Estimates for ideal, clean interfaces

Calculations on a bcc Cr(110)/rhombohedral LiRhO2(10-14) junction with surrogate r2SCAN+rVV10 (remark: this method failed a lab check: work of separation) yield a W_sep of 4.2 J/m2. With surrogate r2SCAN+rVV10, we obtain for a cubic SrPd2(100)/monoclinic ZnAs2(100) junction (remark: this method failed a lab check: work of separation) a W_sep of 1.6 J/m2. With surrogate r2SCAN+rVV10, we obtain for the MoC(10−11)/Nb(110) interface (remark: this method has passed no lab check, and failed one on pairs that react) a W_sep of 4.7 J/m2. With surrogate r2SCAN+rVV10, we obtain for Cmcm ScGe(001) on Pnma IrGe(011) a W_sep of 2.7 J/m2. Calculations on Fm-3m Ac(100) on I4/mcm Cr5B3(112) with surrogate r2SCAN+rVV10 yield a W_sep of 3 J/m2. With surrogate r2SCAN+rVV10, we obtain for a rhombohedral Zr3O(0001)/tetragonal Nb5Si3(101) junction a W_sep of 4.1 J/m2. Calculations on a monoclinic As2S3(010)/orthorhombic BiInO3(010) junction with surrogate r2SCAN+rVV10 yield a W_sep of 0.6 J/m2. Calculations on a cubic GaAs(100)/cubic BaSnO3(100) junction with surrogate r2SCAN+rVV10 yield a W_sep of 1.5 J/m2. With surrogate r2SCAN+rVV10, we obtain for an orthorhombic V3B4(001)/rhombohedral KSmS2(10-14) junction (remark: this method failed a lab check: work of separation) a W_sep of 1.6 J/m2. With surrogate r2SCAN+rVV10, we obtain for a cubic YbHg(111)/trigonal La2O2Se(0001) junction (remark: this method failed a lab check: work of separation) a W_sep of 0.9 J/m2. Calculations on an orthorhombic CaAg(001)/6H SiC(10-10) junction with surrogate r2SCAN+rVV10 (remark: this method failed a lab check: work of separation) yield a W_sep of 2.7 J/m2. With surrogate r2SCAN+rVV10, we obtain for a cubic Si(100)/tetragonal Tb2O2Te(102) junction a W_sep of 1.5 J/m2. Calculations on Pm-3m TmAu(110) on Im-3m Na(110) with surrogate r2SCAN+rVV10 yield a W_sep of 1 J/m2. Calculations on Pm-3m PdCu3(100) on Fm-3m SnTe(100) with surrogate r2SCAN+rVV10 (remark: this method failed a lab check: work of separation) yield a W_sep of 1.8 J/m2. With surrogate r2SCAN+rVV10, we obtain for the IrO2(101)/Pb(111) interface (remark: this method has passed no lab check, and failed one on pairs that react) a W_sep of 1.6 J/m2. With surrogate r2SCAN+rVV10, we obtain for an orthorhombic V3B4(110)/hexagonal AlB2(10-12) junction a W_sep of 3.9 J/m2. Calculations on a β-BiF3(010)/hexagonal BN(0001) junction with surrogate r2SCAN+rVV10 yield a W_sep of 0.3 J/m2. Calculations on I4/mmm Pt2Si(112) on Pm-3m YbIn(100) with surrogate r2SCAN+rVV10 yield a W_sep of 3.1 J/m2. With surrogate r2SCAN+rVV10, we obtain for a hexagonal NbB2(10-11)/hexagonal ScB2(10-11) junction a W_sep of 5.6 J/m2. Calculations on a B2 HoHg(111)/hexagonal NbB2(10-11) junction with surrogate r2SCAN+rVV10 yield a W_sep of 2.6 J/m2. With surrogate r2SCAN+rVV10, we obtain for a tetragonal Mo5Si3(100)/cubic RhSi(110) junction a W_sep of 3.9 J/m2. With surrogate r2SCAN+rVV10, we obtain for a cubic ZrRu(111)/trigonal MgAl2C2(0001) junction (remark: this method failed a lab check: work of separation) a W_sep of 2.8 J/m2. Calculations on a B1 LiH(100)/orthorhombic PtF4(010) junction with surrogate r2SCAN+rVV10 yield a W_sep of 2 J/m2. Calculations on a face-centered cubic Au(100)/tetragonal Ti5Si4(001) junction with surrogate r2SCAN+rVV10 yield a W_sep of 3.5 J/m2. With surrogate r2SCAN+rVV10, we obtain for a tetragonal AlInP2(112) [zincblende (110)]/cubic Mg2Si(110) junction a W_sep of 1.1 J/m2. Calculations on a hexagonal Zr5Si3(10-10)/SnSe(100) (Pnma) junction with surrogate r2SCAN+rVV10 (remark: this method failed a lab check: work of separation) yield a W_sep of 2.4 J/m2. With surrogate r2SCAN+rVV10, we obtain for a monoclinic TiO(20-1)/tetragonal CuAl2(110) junction a W_sep of 2 J/m2. Calculations on an orthorhombic PtGe2(010)/TaN(10-10) (P-62m) junction with surrogate r2SCAN+rVV10 yield a W_sep of 2.7 J/m2. With surrogate r2SCAN+rVV10, we obtain for a face-centered cubic Pb(100)/rhombohedral BaGeF6(01-12) junction (remark: this method failed a lab check: work of separation) a W_sep of 0.4 J/m2. Calculations on a trigonal NiTe2(0001)/cubic K2PtCl6(111) junction with surrogate r2SCAN+rVV10 (remark: this method failed a lab check: work of separation) yield a W_sep of 0.3 J/m2. With surrogate r2SCAN+rVV10, we obtain for the ZrSi(210)/Pd(111) interface (remark: this method has passed no lab check, and failed one on pairs that react) a W_sep of 4 J/m2. With surrogate r2SCAN+rVV10, we obtain for a cubic TiC(100)/CaF2-type NiSi2(111) junction a W_sep of 1.9 J/m2.